Na9Li3Ag4S8 (Ibam), Ag migration by the interstitial mechanism, charge: 2, path: the easiest by ML-r²SCAN on a learned potential's paths => migration energy barrier 0.27 eV
a-Ge0.12Si0.6Te0.28 by ML-r2SCAN (remark: a learned potential made the glass) => static k value 15.5